Compound; Symmetry; Theory; Estimated electronic band gap [eV]
PaTl2Te3; C2/m, no. 12; ML-HSE06; 1.78
Mo2Hf4MgO12; P-4m2, no. 115; ML-HSE06; 2.85
La4In2O9; P21/c; ML-HSE06; 4.15
Mg2AgSeO6; C2/c, no. 15; ML-HSE06; 2.04
ScSr2SbO6; R-3, no. 148; ML-HSE06; 5.77
Ga3CsF8; P4/nmm, no. 129; ML-HSE06; 5.18
VRbCs2Te4; Fddd, no. 70; ML-HSE06; 1.46
UBa2Cs3Se6; C2/m, no. 12; ML-HSE06; 2.28
Zr5In3S; P63/mcm; ML-HSE06; 0.00
S32H32Gd2O2; P-1, no. 2; ML-HSE06; 3.13
AgScBaS3; Cmcm, no. 63; ML-G0W0 with spin-orbit coupling; 2.39
Cs4Pd3O9Te2; P31m, no. 157; ML-HSE06; 3.00
BaGe3S4; Pm, no. 6; ML-DD-RSH-CAM with spin-orbit coupling; 1.68
UPbSr2S6; C2/m, no. 12; ML-HSE06; 1.68
ordered RbSn1.5Ge0.5O4; P212121, no. 19; ML-HSE06; 3.45
BaAsO2I; Cc, no. 9; ML-HSE06+D3; 4.29